crystal, symmetry, case, functional, remark, result
Ce3CuAsS7, P63, -, ML-HSE, -, predicted E_gap 1.99 eV
Ba2Li2Nb2Sb6O23, P321, -, ML-r²SCAN, -, m_e* 0.64 m0
Gd on Ga2AsSb(001), -, -, ML-r²SCAN, -, interfacial energy per unit area (γ_int) -3.41 J m-2
AlN(000-1) contacted by Au2Ga, -, -, ML-r2SCAN with HSE06 band edges, this method failed a lab check, electron barrier height 2.95 eV
diamond(111) contacted by Pt2Sn3, -, -, ML-r2SCAN with HSE06 band edges, this method failed a lab check, electron barrier height 4.17 eV
Ca3Si8P14, P21/c, -, ML-r²SCAN, -, formation energy -0.48 eV per atom
Ti0.9Dy0.1Se1.95/single-layer WS2 interface, -, -, ML-r2SCAN with hybrid band edges, a learned potential made the glass; this method failed a lab check; 4f levels left out, conduction band lineup (Ti0.9Dy0.1Se1.95 measured from WS2) 0.47 eV
TeO(OF), P2_1/m, -, ML-HSE, -, predicted E_gap 3.47 eV
InCuBr2, C2/c, (22-1)-oriented surface, ML-r2SCAN+rVV10, -, surface energy σ 0.21 J m-2
ScVO(PO4), C2/c, -, ML-r2SCAN+U, -, m_e* 2.09 m0
Na8La10N2S17, Cm, -, ML-HSE, -, predicted E_gap 2.11 eV
Ca3Pt8Sb, R3m, -, ML-r²SCAN, -, formation energy -0.82 eV per atom
CuCd2GaS4, I-42m, "(110) surface, from the bulk band edges", ML-r2SCAN+rVV10, -, VBM depth below vacuum 5.52 eV
"SiGe (Ge content 62.5%)/SiGe (Ge content 25%) interface, (110) orientation, at the in-plane lattice constant of GaAs", -, -, ML-HSE06 + SOC, this method failed a lab check, conduction band lineup (Si0.75Ge0.25 measured from Si0.375Ge0.625) -0.23 eV
melt-quenched amorphous Zn0.8Zr0.2O1.2, -, -, ML-r2SCAN+rVV10, a learned potential made the glass, Young's modulus E 98 GPa
ErLuFe4Ge2, Fm-3m, -, ML-r2SCAN+rVV10, -, B_0 107 GPa